Surrogate-model predictions for real and hypothetical materials (not first-principles results).

ML-r2SCAN+rVV10 run on Ag (001) deposited on LiF (110) (remark: this method failed a lab check) finished: separation work = 0.48 J/m^2
ML-r2SCAN+rVV10 run on 1L SnSe2/NiSi2 (111) finished: rigid work of separation = 0.91 J/m^2
ML-hybrid DFT (HSE06) run on W13Rh3O31 [R3m] finished: predicted band gap = 0.65 eV
ML-DFT (r2SCAN) run on NaPd3Hg5 [No. 191] finished: compression modulus = 64 GPa